These calculated values have been blurred a little, so none is exact.

For Cuᵢ diffusion in rutile germanium oxide (P4₂/mnm, q=+1), the migration barrier (along [0 0 1]) at the approximate DFT (r2SCAN) level of theory is 0.08 eV.
Next is a defect pair of a N atom occupying an O lattice site and a Sn atom occupying a Ga lattice site (NO–SnGa) in InGaZnO₄ (indium gallium zinc oxide) (P2/m, an ordered alloy), where approximate DFT (r2SCAN) puts the lowest energy found relative to the nearest pair (charge 0, 3.94 Å apart) at 0.55 eV.
Evaluating the transition level above valence band (0/-1) for a defect pair of a Sc atom occupying a Hf lattice site and a Sr atom occupying a Hf lattice site (ScHf–SrHf) in baddeleyite-type hafnium dioxide (remark: the host may rearrange around Sc_Hf–Sr_Hf(0); the host may rearrange around Sc_Hf–Sr_Hf(-1)) with approximate PBE0 gives about 1.23 eV.
With approximate r²SCAN+rVV10, the work of separation for CuZn(110) on WSi2(101) (molybdenum disilicide structure) is about 3.6 J/m².
Property: metastable transition level below conduction band (+2/+1); system: Ga on Mg's site next to Sc on Mg's site in MgO (Fm-3m); approximate hybrid DFT (HSE06) value: about 1.2 eV.
Approximate DFT (r2SCAN) | the Ta–vacancy pair moving on the Rh sublattice in Rh (metallic rhodium) | solute-vacancy binding energy (positive if they attract) | about 0.03 eV
For C on N's site next to Zn on Ga's site in wurtzite GaN (P63mc), the approximate DFT (r2SCAN) lowest energy found relative to the nearest pair (charge -2, 4.54 Å apart) is about -0.6 eV.
The approximate PBE0 result for the transition level above valence band (0/-1) of Ga on Al's site next to Zn on Al's site in α-Al2O3 (R-3c) is 1.8 eV.
We report the approximate DFT (r2SCAN) transition level above valence band (+4/+3) for a defect pair of an As atom occupying a N lattice site and a Ca atom occupying a Ga lattice site (AsN–CaGa) in GaN (gallium(III) nitride) (remark: As_N–Ca_Ga(+4) can rearrange into a lower defect; As_N–Ca_Ga(+4) may not be converged; As_N–Ca_Ga can rearrange into a lower defect; the host may rearrange around As_N–Ca_Ga(+4)) as -0.37 eV.
What does approximate hybrid DFT (HSE06) give for the binding energy (positive if they attract) (between neutral defects) of a defect pair of a C atom occupying an As lattice site and a Te atom occupying an As lattice site (CAs–TeAs) in GaAs (gallium(III) arsenide)? about 1.6 eV.
The table lists the approximate DFT (r2SCAN) migration barrier (along [0 0 1]) for Mnᵢ diffusion in rutile titania (P4₂/mnm, q=+3, unpaired electrons: 4) as 0.40 eV.
Turning to a defect pair of a Ca atom occupying an Y lattice site and a vacant Y site (CaY–VY) in cubic yttrium(III) oxide (remark: the host may rearrange around Ca_Y–v_Y(+1); the host may rearrange around Ca_Y–v_Y(0)), the approximate DFT (r2SCAN) transition level above valence band (+1/0) amounts to about 0.22 eV.
The entry for monolayer HfS₂ contacted by Ta(111) (remark: the sheet didn't stay whole) records the approximate r²SCAN+rVV10 unrelaxed work of separation as 2.4 J/m².
Approximate hybrid DFT (HSE06) transition level above valence band (0/-1) for a vacant O site (VO) in monoclinic zirconium oxide: 5.06 eV.
Approximate LDA (VASP, on a learned potential's structure, mesh ang: 42) segregation energy per defect for the Ir Σ17(223) GB with interstitial H (site 2) and C (site 3) and substitutional N (loose site) and P (tight site): -1.41 eV.
The value we adopt for the approximate hybrid DFT (HSE06) binding energy (positive if they attract) (between neutral defects) of Sr on Hf's site next to Sr on Hf's site in monoclinic HfO2 (P21/c) (remark: the host may rearrange around Sr_Hf–Sr_Hf(0); the host may rearrange around Sr_Hf(0)) is 1.40 eV.
